Estimated by a model fitted to DFT

We ran ML-HSE06 on a lithium atom at an interstitial site beside substitutional copper on the silicon sublattice in alpha-quartz SiO2 (space group P3221) and found that its fixed-charge binding energy for Cu_Si(-2) + Li_i(+1) → Cu_Si–Li_i(-1) is 3.07 eV.
When a vacant Hf site next to a K_i interstitial in monoclinic HfO2 (space group P21/c) is calculated with ML-estimated HSE06, the complex binding energy, v_Hf(+1) + K_i(+1) → v_Hf–K_i(+2) is 1.61 eV.